1. Nb in P63/mmc, dilute W solute: ML-r2SCAN meta-GGA solution energy E_sol (elemental solute reference) 0.12 eV
2. Cu in Pm-3n, isolated Sn solute atom: ML-r2SCAN meta-GGA solution energy E_sol (elemental solute reference) 0.53 eV
3. Au in Fm-3m, dilute Ru solute: ML-r2SCAN meta-GGA solution energy E_sol (elemental solute reference) 1.41 eV
4. Rh, isolated Pt solute atom: ML-r2SCAN meta-GGA solution energy E_sol (elemental solute reference) -0.08 eV